Compound	Method	Remark	n (λ = 633 nm)
non-crystalline Hf₀.₉₃Si₀.₀₇O₀.₈₉₈N₀.₇₃₅	ML-r2SCAN with HSE06's shift	a learned potential made the glass; this method failed a lab check	2.405
non-crystalline 81ZnO-19Ga₂O₃ (mol%)	ML-r2SCAN with HSE06's shift	a learned potential made the glass; this method failed a lab check	1.981
amorphous Hf92Co8 oxide	ML-r2SCAN with HSE06's shift	a learned potential made the glass; this method failed a lab check	2.097
non-crystalline 49.1Ta₂O₅-29.5Ga₂O₃-21.4HfO₂ (mol%)	ML-r2SCAN with HSE06's shift	a learned potential made the glass; this method failed a lab check	2.010
non-crystalline 35.6Al₂O₃-33.9In₂O₃-30.5SiO₂ (mol%)	ML-r2SCAN with HSE06's shift	a learned potential made the glass; this method failed a lab check	1.800
non-crystalline 72.2Y₂O₃-13B₂O₃-14.8HfO₂ (mol%)	ML-r2SCAN with HSE06's shift	a learned potential made the glass; this method failed a lab check	1.953
amorphous Si88La6Ni6 oxide	ML-r2SCAN with HSE06's shift	a learned potential made the glass; this method failed a lab check	1.519
a-Ti₉₆Sc₄ (2.238 g/cc)	ML-r2SCAN with HSE06's shift	a learned potential made the glass; this method failed a lab check	2.492
non-crystalline 78ZrO₂-19.5Nb₂O₅-2.4Al₂O₃ (mol%)	ML-r2SCAN with HSE06's shift	a learned potential made the glass; this method failed a lab check	2.203
non-crystalline 37.3La₂O₃-50.7SiO₂-11.9Al₂O₃ (mol%)	ML-r2SCAN with HSE06's shift	a learned potential made the glass; this method failed a lab check	1.832
amorphous Si55K24Al21 oxide	ML-r2SCAN with HSE06's shift	a learned potential made the glass; this method failed a lab check	1.481
non-crystalline Nb₂₉H₇₁ (1.802 g/cc)	ML-r2SCAN with HSE06's shift	a learned potential made the glass; this method failed a lab check	2.426
non-crystalline 34.3Ta₂O₅-29.2ZrO₂-24.8TiO₂-11.7In₂O₃ (mol%)	ML-r2SCAN with HSE06's shift	a learned potential made the glass; this method failed a lab check	2.153
non-crystalline Si₀.₇₃Al₀.₂₇O₀.₈N₀.₇₁	ML-r2SCAN with HSE06's shift	a learned potential made the glass; this method failed a lab check	1.789
non-crystalline 72.9Al₂O₃-14La₂O₃-13.1HfO₂ (mol%)	ML-r2SCAN with HSE06's shift	a learned potential made the glass; this method failed a lab check	1.774
non-crystalline Zr₀.₅₉Sr₀.₃₂Si₀.₀₉O₁.₃₉₅N₀.₁₉	ML-r2SCAN with HSE06's shift	a learned potential made the glass; this method failed a lab check	2.043
non-crystalline 37.5La₂O₃-23.2Nb₂O₅-17.9P₂O₅-21.4SiO₂ (mol%)	ML-r2SCAN with HSE06's shift	a learned potential made the glass; this method failed a lab check	1.917
non-crystalline Al₀.₄₇La₀.₃₆Hf₀.₁₇O₀.₇₆N₀.₅₅	ML-r2SCAN with HSE06's shift	a learned potential made the glass; this method failed a lab check	2.154
non-crystalline 48TeO₂-17In₂O₃-19.9SnO₂-15.2WO₃ (mol%)	ML-r2SCAN with HSE06's shift	a learned potential made the glass; this method failed a lab check	2.073
non-crystalline Si₀.₇₆Sr₀.₁₂Ba₀.₁₂O₁.₃₉₂N₀.₂₄₆	ML-r2SCAN with HSE06's shift	a learned potential made the glass; this method failed a lab check	1.633
amorphous Zr85Co15 oxide	ML-r2SCAN with HSE06's shift	a learned potential made the glass; this method failed a lab check	2.184
non-crystalline 71MgO-19.7SiO₂-9.3In₂O₃ (mol%)	ML-r2SCAN with HSE06's shift	a learned potential made the glass; this method failed a lab check	1.745
non-crystalline 63B₂O₃-28Y₂O₃-9Al₂O₃ (mol%)	ML-r2SCAN with HSE06's shift	a learned potential made the glass; this method failed a lab check	1.696
amorphous B41Si41Ga18 oxide	ML-r2SCAN with HSE06's shift	a learned potential made the glass; this method failed a lab check	1.510